Surrogate-model predictions

{"compound": "zincblende BAs", "system": "ruthenium hopping between interstitial positions, charge state +1", "method": "ML-estimated DFT-HSE06", "migration barrier [eV]": 1.59}
{"compound": "ZnS", "space_group": "F-43m", "system": "Y migration by the vacancy mechanism, zinc-blende, on Zn's site, paired with a vacancy of Zn, charge -1", "method": "ML-DFT-r2SCAN", "migration barrier [eV]": 1.58}
{"compound": "monoclinic HfO2", "system": "iron hopping between interstitial positions, charge state +2", "method": "surrogate DFT-r2SCAN", "migration barrier [eV]": 3.42}
{"compound": "zincblende InP", "system": "phosphorus-vacancy-assisted migration of phosphorus-site carbon, charge state 0", "method": "ML-estimated DFT-HSE06", "migration barrier [eV]": 2.28}